ML-r²SCAN gives Li2CuGaF6 [Pnnm] (remark: without LO-TO splitting) a highest optical phonon frequency at Γ of 577 cm⁻¹.